compound  symmetry  case  method  remark  result
Ir host with Cd solute at T = 450 K  -  -  ML-DFT (r2SCAN)  -  segregation free energy at grain boundaries (ΔF_seg) -0.84 eV
rhombohedral CoZr3Ti4(10-11) surface  #166  -  ML-DFT (r2SCAN)  -  surface energy per unit area 1.86 J/m2
monoclinic PaCr2KO8  #12  -  ML-hybrid DFT (HSE06)  -  estimated E_g 1.74 eV
orthorhombic Sr2Na3CsCl8  #33  -  ML-DFT (r2SCAN)  -  high-frequency dielectric constant ε_∞ (r2SCAN) 2.53
orthorhombic HfSiF8  #66  -  ML-r2SCAN+rVV10  -  shear modulus G 44.5 GPa
Al0.0625Ga0.9375As0.1875Sb0.8125/InAs0.125P0.5Sb0.375 on GaAs(001)  -  -  ML-HSE06+SOC  this method failed a lab check  E_v(Al0.0625Ga0.9375As0.1875Sb0.8125) - E_v(InAs0.125P0.5Sb0.375) 0.27 eV
monoclinic Cu2LaAs2O4Se2  #12  -  ML-DFT (r2SCAN)  -  plasma frequency ω_p 1.50 eV
a-P14.4Nb12.2Na4.7O68.8  -  -  ML-DFT (r2SCAN)  a learned potential made the glass  static relative permittivity 11.4
monoclinic In4AlThLa16(010) surface  #6  -  an ML model of the study of adsorption in HSE06 (starting from r2SCAN's structures)  -  CO adsorption energy (HSE06) -2.65 eV
tetragonal Ho2Pb3O5Cl2(001) surface  #139  -  ML-DFT (r2SCAN)  -  surface energy per unit area 0.14 J/m2
monoclinic sodium silicide (NaSi)  #15  niobium-for-silicon substitution (Nb_Si)  ML-DD-RSH-CAM  further charges may be stable  donor level (1+/0) above E_v 0.79 eV
Ba2SnAs4  Pna21  temperature: 300  ML-DFT (r2SCAN)  -  isotope-pure κ_ph at T = 300 K, averaged over directions (BTE, r2SCAN) 1.28 W/mK
tetragonal GaIn4AgSe8  #111  at 300 K  ML-r2SCAN+rVV10  -  monoisotopic lattice thermal conductivity 1.70 W/mK
monoclinic Co3FeMn12O32  #12  -  ML-r2SCAN+U  -  formation enthalpy -1.60 eV atom⁻¹
rhombohedral TmCsS2  #166  molybdenum-for-thulium substitution (Mo_Tm)  ML-r2SCAN+rVV10 with HSE06 band edges  further charges may be stable; 4f levels left out  acceptor ionization energy (0/1−) 2.64 eV
bilayer of PbBi2S4  -  -  ML-r2SCAN+rVV10  this method failed a lab check  separation energy per unit area 0.280 J/m2